the LuRh2(110)/Ba2ZnAs2(010) interface was studied in ML-r2SCAN+rVV10, where its shortest distance across the interface equals 2.46 Å. Within ML-r2SCAN+rVV10, the Nb2O5(100)/CaSO4(001) interface is found to have a shortest distance across the interface of 2.23 Å.